Estimates, from a fitted model

For each compound: ML-estimated modulus of compression [GPa]; ML-estimated Debye temperature θ_D [K]; ML-estimated Youngs modulus [GPa]; ML-estimated average atomic volume [Å³/atom]
S1 Sb1 | 26.8, 202, 37.5, 25.5
NaNiPO4 (sodium nickel phosphate) (space group Pnma) | 85, 579, 132, 10.90
As1 La1 O1 Os1 | 124, 303, 140, 18.22
Fe1 O6 Si2 Sr1 | 108, 508, 133, 11.96
Au4 Rh5 | 206, 257, 165, 15.26
Al2 Fe3 Ge3 O12 (space group Ia-3d) | 176, 605, 209, 10.05
Mn1 O4 Zr1 | 209, 624, 271, 10.46
Ce1 Ga5 Rh1 | 100, 320, 146, 18.46
KCaF3 (potassium calcium fluoride) | 50, 419, 70, 16.75
HfP5 | 74, 384, 120, 18.20
Eu1 H2 K1 O9 S2 | 42.4, 332, 54, 12.41
Ag1 B1 Ge3 O8 | 93, 411, 107, 12.15
Au1 S2 Sb1 | 30.8, 167, 37.0, 22.9
CrSeBr | 19.3, 213, 41.1, 23.5
Ca3 F14 Sr4 | 72, 412, 91, 15.06
C1 F1 O3 Pr1 | 103, 423, 111, 12.18
CuTa0.2Nb2.8O6 | 169, 437, 180, 11.75
Ni2.85Co0.15N1.1 | 214, 401, 187, 9.77
Ca1 H3 Na1 | 32.2, 531, 61, 13.30
SrFeSbF | 60, 266, 78, 20.5
Nd4 O12 Si3 | 131, 457, 160, 12.87
Cr0.94Ni0.06 | 186, 585, 272, 11.93
C1 Cr8 Si10 Sn1 Zr6 | 154, 509, 249, 14.71
Ga1 Ru1 V1 (space group P-62m) | 204, 385, 207, 13.92